Neural-network predictions (not simulated directly).

Compound	Symmetry	Case	Functional	Remark	(0/+) CTL above the VBM [eV]
NaZnP	P4/nmm	Ag at the Na position	ML-r2SCAN with HSE06 band edges	further charges may be stable	0.01
KNdS₂	R3̄m	F at the S position	ML-r2SCAN+rVV10 with HSE06 band edges	further charges may be stable; 4f levels left out	3.06
Ba3HfF10	Cmcm	O on F's site	ML-HSE06	further charges may be stable	2.16
NaPbB₅O₉	P2₁/c	Ca at the Na position	ML-DD-RSH-CAM	further charges may be stable	6.15
FrY₆SbRu₃O₂₁	P2₁/c	Zr at the Ru position	ML-HSE06	further charges may be stable	0.46
InNbO4	P2/c	I on O's site	ML-HSE06	further charges may be stable	3.93
calcium thiosilicate (Ca₂SiS₄)	Pnma	Cl at the S position	ML-HSE06	further charges may be stable	2.89
Sr₃Si₂As₄	C2/c	Se at the As position	ML-DD-RSH-CAM	further charges may be stable	1.57
Ba2Ca2GeH2S5	Pnma	S vacancy	ML-r2SCAN with HSE06 band edges	further charges may be stable	1.41
FrRbNaSb	P-3m1	Na on Fr's site	ML-HSE06	further charges may be stable	0.08
FrErO2	R-3m	O vacancy	ML-DD-RSH-CAM	further charges may be stable; 4f levels left out	4.83
CaTiAs₂O₈	I4̄m2	As-on-Ti antisite	ML-r2SCAN with HSE06 band edges	further charges may be stable	2.67